Formula, Symmetry, Method, Result
Al₃Ga₄In₉Sb₁₆, P4̄3m, ML-r²SCAN, α_V/3 at room temperature 6.0 ppm/°C
Ca₃La₅Se₈, R3̄m, "ML-r2SCAN+rVV10, quasi-harmonic to first order", average linear CTE at room temperature (r2SCAN) 11.6 ppm/°C